All results below come from a machine-learned surrogate that estimates what the named method would give; none is a calculation or measurement. Some random noise has been added.

For one Pt atom in an interstitial position bound to a complex of one vacancy and four S on adjoining lattice sites in diamond-cubic Ge (No. 227), the estimated HSE06 hybrid DFT incremental binding energy (separate cluster and interstitial minus the combined complex, all neutral) is about 1.8 eV.
With exchange and correlation described by estimated HSE06 hybrid DFT, the binding energy E_b (positive = bound) for neutral defects for a substitutional Se impurity paired with Cl at an interstitial site in diamond-cubic germanium is 1.5 eV.
The estimated HSE06 hybrid DFT result for the binding energy Eb for neutral defects (isolated defects minus complex) of an interstitial Ni atom paired with substitutional Cu in Ge is 1.4 eV.
The estimated HSE06 hybrid DFT E_bind (isolated defects minus complex) for neutral defects for a Ba substitutional next to a Mo interstitial defect (Ba_{Ge}–Mo_{i}) in α-germanium is about 2.35 eV.
Result for N on Ge's site next to interstitial Cr in diamond-cubic Ge (Fd-3m), estimated HSE06 hybrid DFT level, Eb (> 0 is attractive) for neutral defects: 3.5 eV.
For a monovacancy with two P and two Se substituted in its first shell in germanium (remark: all defects neutral), the estimated HSE06 hybrid DFT cumulative binding energy is 7.5 eV.
For the binding energy of the added interstitial of the complex formed when a single Au interstitial joins a vacancy with four Al on neighbouring lattice sites in α-germanium (remark: all defects neutral), estimated HSE06 hybrid DFT yields 4.3 eV.
The complex binding energy (neutral defects, > 0 is attractive) obtained with estimated HSE06 hybrid DFT for a nearest-neighbor Niᵢ–Znᵢ pair in zinc-blende SiGe (an ordered alloy) is 0.6 eV.
